Pm-3n Mo3Ga(100) on 4H SiC(11-20) by ML-r2SCAN+rVV10 with HSE06 band edges (remark: this method failed a lab check) -> electron injection barrier 1.62 eV
film of Be₅Au on InAlAs₂(001) by ML-r2SCAN meta-GGA -> interfacial energy σ 0.93 J/m^2